Values estimated by a neural network for materials that may not exist.

## Se44Te26Si18Ge7Ga5 glass
ML-r2SCAN+D3 results
remark: a learned potential made the glass
estimated gap without tail states: 1.50 eV

## amorphous Ti85Fe15 oxide
ML-r2SCAN+rVV10 results
remark: a learned potential made the glass
energy of formation from the elements: -3.13 eV per atom